Output of a DFT surrogate for known or invented materials (not simulated directly).

We ran ML-r2SCAN+rVV10 shifted to the HSE06 gap on C3H8O6P2Zn in C2, No. 5 and found that its Abbe number (ν_d) is 69. When Cs2RbVF6 in Immm, No. 71 is calculated with ML-r2SCAN+U shifted to the HSE06 gap, the Abbe number (ν_d) is 72. When K3TeO4Cl in P-43m, No. 215 is calculated with ML-r2SCAN+rVV10 shifted to the HSE06 gap, the Abbe number (ν_d) is 38.6. We ran ML-r2SCAN shifted to the HSE06 gap on ScAl35N36 in P3m1, No. 156 and found that its Abbe number (ν_d) is 43.0.